Estimated by a model fitted to DFT

When a Cu–P defect pair (Cu(La)–P(O)) in A-La2O3 is calculated with ML-predicted DFT-HSE06, the E_bind (positive = bound) for Fermi energy at mid-gap is 2.48 eV. When a C–F defect pair (C(Ga)–F(N)) in hexagonal GaN is calculated with surrogate DFT-HSE06, the E_bind (positive = bound) for (C(Ga)-F(N))[0] from C(Ga)[+] + F(N)[0] + e⁻ is 2.12 eV. When Ni on Ga's site next to interstitial F in β-Ga2O3 (space group C2/m) is calculated with surrogate DFT-HSE06, the E_bind (positive = bound) for neutral defects is 0.73 eV. We ran surrogate DFT-HSE06 on a Zn–K defect pair (Zn(Mo)–K(i)) in 2H-MoS2 and found that its E_bind (positive = bound) for (Zn(Mo)-K(i))[2−] from Zn(Mo)[3−] + K(i)[+] is 1.39 eV. When a vacancy–Fe defect pair (V(O)–Fe(i)) in tetragonal SnO is calculated with estimated DFT-HSE06, the E_bind (positive = bound) for neutral defects is 0.88 eV. We ran ML-predicted DFT-HSE06 on an O–Cr defect pair (O(P)–Cr(i)) in zinc-blende InP (space group F-43m) and found that its E_bind (positive = bound) for Fermi energy at the valence band edge is -0.44 eV. When As on C's site next to Ti on Si's site in 4H-SiC (space group P63mc) is calculated with ML-predicted DFT-HSE06, the E_bind (positive = bound) for neutral defects is 1.26 eV. When a Zn–K defect pair (Zn(Ge)–K(i)) in diamond-cubic Ge is calculated with surrogate DFT-HSE06, the E_bind (positive = bound) for neutral defects is 1.46 eV. When a Se–Sr defect pair (Se(N)–Sr(B)) in BN (space group F-43m) is calculated with estimated DFT-HSE06, the E_bind (positive = bound) for Fermi energy at mid-gap is 1 eV. We ran ML-DFT-HSE06 on Ca on Sn's site next to N on O's site in rutile SnO2 (space group P42/mnm) and found that its E_bind (positive = bound) for Fermi energy at mid-gap is 1.52 eV. When a Li–Zn defect pair (Li(Hf)–Zn(Hf)) in ordered Hf0.5Zr0.5O2 (space group Pc) (alloy in an ordered configuration) is calculated with ML-estimated DFT-HSE06, the E_bind (positive = bound) for (Li(Hf)-Zn(Hf))[+] from Li(Hf)[+] + Zn(Hf)[0] is 1.42 eV. When Mg on Ga's site next to Sc on Ga's site in zinc-blende GaP (space group F-43m) is calculated with estimated DFT-HSE06, the E_bind (positive = bound) for neutral defects is 0.01 eV.